Estimated by a model fitted to DFT

Within ML-predicted HSE06, the Cr_C-Cu_i complex in 4H-SiC (remark: shallow levels aren't counted) is found to have a location of ε(+1/0) above the valence band edge of 2.38 eV.
Within ML-HSE06, Lu on Hf's site next to Mg on Hf's site in monoclinic HfO2 (remark: shallow levels aren't counted) is found to have a ε(+1/0) − E_V of 0.51 eV.
Sc occupying one Si site and one Fe atom in place of a host Si atom on neighbouring sites in sinoite (Si2N2O) was studied in ML-predicted HSE06 (remark: shallow levels aren't counted), where its (0/-1) level measured from the valence band maximum equals 1.14 eV.
A complex of a S vacancy and a Be interstitial in zinc-blende ZnS was studied in ML-predicted HSE06 (remark: shallow levels aren't counted), where its ε(+2/0) above the valence band maximum equals 2.07 eV.
The Be_Al-Cr_i complex in wurtzite AlN was studied in estimated HSE06 (remark: shallow levels aren't counted), where its location of ε(+3/+2) above the valence band edge equals 0.15 eV.
The Li_Si-Li_i complex in α-quartz SiO2 was studied in ML-predicted HSE06 (remark: shallow levels aren't counted), where its +1/0 ionization level above the VBM equals 1.13 eV.
A nearest-neighbor pair of substitutional Mg on the Si sublattice and a Ga_Si substitution in zinc-blende SiGe (an ordered alloy) was studied in ML-predicted HSE06 (remark: shallow levels aren't counted), where its thermodynamic charge transition level (-1/-2) from the valence band equals 0.42 eV.
A complex of S substituting for Ge and the P_Ge substitutional defect at nearest-neighbour separation in diamond-cubic Ge (Fd-3m) was studied in estimated HSE06 (remark: shallow levels aren't counted), where its transition level above valence band (+1/-1) equals 0.74 eV.
Within estimated HSE06, the Sr-on-Mg substitution in the first coordination shell of Mn at an interstitial site in MgO (Fm-3m) (remark: shallow levels aren't counted) is found to have a +3/+2 level relative to the VBM of 1.68 eV.
Within estimated HSE06, In on Ga's site next to interstitial Co in wurtzite GaN (remark: shallow levels aren't counted) is found to have a ε(+2/+1) referenced to the valence band edge of 1.32 eV.
Within ML-estimated HSE06, one Ni atom in an interstitial position immediately neighbouring interstitial F in diamond cubic Si (Fd-3m) (remark: shallow levels aren't counted) is found to have a +1/-1 level, VBM-referenced of 0.73 eV.
Within estimated HSE06, a complex of Be replacing a Sc atom and Ga substituting for O in cubic Sc2O3 (remark: shallow levels aren't counted) is found to have a (0/-1) level measured from the valence band maximum of 3.77 eV.